Surrogate-model predictions

Compound  Symmetry  Case  Functional  Result
polar orthorhombic HfO2  -  Na on Hf's site next to interstitial K  ML-estimated HSE06  binding energy of the complex formed via Na_Hf(-3) + K_i(+1) → Na_Hf–K_i(-2) 1.29 eV
4H-SiC  -  interstitial K directly beside As on the Si sublattice  surrogate HSE06  pair binding energy (As_Si(+1) + K_i(+1) + 2 e⁻ → As_Si–K_i(0)) 0.27 eV
alpha-quartz SiO2  P3221  nearest-neighbour pair of Be at a site normally held by Si and Ag on the Si sublattice  ML-predicted HSE06  energy released by the reaction Ag_Si(-1) + Be_Si(-1) → Ag_Si–Be_Si(-2) 1.24 eV